Fe3Si4Ni8Sn4Sb3 [Pmma] by ML-DFT-r2SCAN → interband ε2 (1.25 eV) 30.7
Ag2FeIr2Ca [P4_2/mmc] by ML-DFT-r2SCAN → interband ε2 (1.25 eV) 30.8